Output of a DFT surrogate for materials that may not exist (not simulated directly).

Ag$_2$AsSe$_3$ (Imm2); ML-r2SCAN+rVV10; estimated band gap E$_g$: 0.00 eV
SrNb$_3$AgSbHO$_{11}$ (Ama2); ML-r2SCAN; estimated band gap E$_g$: 2.19 eV
V12MnGa3 (Pmmm); ML-r2SCAN; estimated band gap E$_g$: 0.00 eV
YZr2Rh6Al3 (C2/m); ML-r2SCAN; estimated band gap E$_g$: 0.00 eV
Rb6NaBr8 (Fm-3m); ML-r2SCAN; estimated band gap E$_g$: 0.00 eV
CaPrN$_2$ (P4/mmm); ML-r2SCAN (remark: 4f levels left out); estimated band gap E$_g$: 0.00 eV
GeS$_2$ (P3m1); ML-r2SCAN+D4; estimated band gap E$_g$: 0.76 eV
Mn$_3$Ge (Pmmm); ML-r2SCAN; estimated band gap E$_g$: 0.00 eV
KCuZrS$_4$ (P$\bar{1}$); ML-r2SCAN; estimated band gap E$_g$: 0.59 eV
HfMoIr$_6$ (P4/mmm); ML-r2SCAN; estimated band gap E$_g$: 0.00 eV
Pu$_3$Tl$_4$MoO$_{13}$ (R$\bar{3}$m); ML-r2SCAN+U; estimated band gap E$_g$: 0.39 eV
Pd$_2$RhSi (Fmmm); ML-r2SCAN; estimated band gap E$_g$: 0.00 eV
MgBe2Hf5CN6 (R3m); ML-r2SCAN; estimated band gap E$_g$: 0.00 eV
Mn$_5$Ga$_2$GeC (Cmmm); ML-r2SCAN; estimated band gap E$_g$: 0.00 eV
Ni$_4$In$_5$O (P$\bar{4}$m2); ML-r2SCAN; estimated band gap E$_g$: 0.00 eV
Nb$_5$Si$_4$ (C2/m); ML-r2SCAN; estimated band gap E$_g$: 0.00 eV
Co$_3$Ta$_2$O$_8$ (Pbam); ML-r2SCAN; estimated band gap E$_g$: 1.19 eV
Y$_6$Cu$_3$Ni$_2$Ir$_{10}$ (C2/m); ML-r2SCAN; estimated band gap E$_g$: 0.00 eV
Li$_3$Gd$_2$TaV$_6$O$_{16}$ (Pca2$_1$); ML-r2SCAN; estimated band gap E$_g$: 0.49 eV
CaMnF$_4$ (I4/mcm); ML-r2SCAN+U; estimated band gap E$_g$: 4.55 eV
Ti$_4$Ge(PO$_4$)$_6$ (R3); ML-r2SCAN+U; estimated band gap E$_g$: 3.16 eV
Mn$_2$As$_2$Pb$_4$O$_{13}$ (Cm); ML-r2SCAN; estimated band gap E$_g$: 1.16 eV
BaYSiO4F (C2/c); ML-r2SCAN; estimated band gap E$_g$: 5.73 eV
CaLaCuAg (F$\bar{4}$3m); ML-r2SCAN; estimated band gap E$_g$: 0.00 eV